Properties predicted by machine learning for possibly hypothetical materials (not calculations)

formula	symmetry	functional	optical dielectric constant (real part, 633 nm)
tetragonal Ti₃Zr₁₂S₇N₉	P4mm	ML-DFT-r2SCAN	-7.1